Neural-network predictions for known or invented materials (not calculations).

Q: What does ML-HSE06 on a learned potential's paths give for vacancy-mediated O self-diffusion in tetragonal NiLa₂O₄ [I4/mmm] (ion charge: -2, path: the easiest)?
A: The diffusion barrier is 0.58 eV.

Q: What does ML-HSE06 on a learned potential's paths give for vacancy-mediated Rb self-diffusion in orthorhombic Cd₂RbBS₄ [Pmn2₁] (ion charge: 1, path: the easiest)?
A: The diffusion barrier is 0.68 eV.

Q: What does ML-r2SCAN+rVV10 on a learned potential's paths give for vacancy-mediated Te self-diffusion in rhombohedral Sb₂Te₃ [R3̄m] (ion charge: -2, path: the easiest)?
A: The diffusion barrier is 0.83 eV.

Task: estimate the ML-r2SCAN+rVV10 on a learned potential's paths result for Ca hopping between interstitial positions in cubic CaS [Fm3̄m] (ion charge: 2, path: the easiest).
Answer: diffusion barrier 0.98 eV